Read every value below as a machine-learned estimate of what the stated method would give, not as a calculation or measurement. Some random noise has been added.

In the case of the TiN(001)-on-SiO<sub>2</sub>(0001) (quartz type) interface carrying 11.7 atoms of Cl per square nanometre (remark: not checked against measurements), the relaxed adhesion energy (work per area to split the interface, minimized over which surface keeps the impurity) from ML-r²SCAN is about 0.1 J/m².
Modelling B on Ge's site next to Be on Ge's site in diamond-cubic Ge (Fd-3m) with ML-HSE06, one finds that the association energy (neutral defects, > 0 is attractive) is -0.3 eV.
The ML-r²SCAN functional places the segregation energy (minimum dopant energy over interface sites minus its energy within the semiconductor) for interstitial Ru at the interface of SiGe(100) with an overlayer of Ru<sub>2</sub>Si (remark: an idealized interface) at about -1.9 eV.
For the Cl-O pair (Cl_{O}–O_{i}) in B4 ZnO, ML-HSE06 gives the Eb (positive means attraction) for neutral pair from neutral constituents as 0.8 eV.
Checked the ML-r²SCAN segregation energy (best interface site versus semiconductor bulk, negative values favour pile-up) for one F atom in an interstitial position at the interface between Bi and Ge(111) (remark: an idealized interface) and got -0.68 eV.
Result for Al(111) deposited over 5.5e14 P atoms per square centimetre on rock salt-type HfC(110) (remark: this method has passed no lab check, and failed one on pairs that react), ML-r2SCAN+rVV10 level, relaxed work of adhesion: 2.03 J/m².
According to ML-r²SCAN, the segregation energy per atom (most stable interface position minus a position inside the semiconductor) for an interface between Ta and Si(110) containing an extra Cl atom between lattice sites (remark: an idealized interface) equals -3.9 eV.
The ML-r²SCAN result for the interfacial dopant segregation energy of the Nb/Si(110) interface with the Ni interstitial (remark: an idealized interface) is about -2.20 eV.
For an interstitial Zn atom paired with P on the C site in 4H-SiC, the ML-HSE06 binding energy (isolated defects minus complex) for neutral pair from neutral constituents is about 1.0 eV.
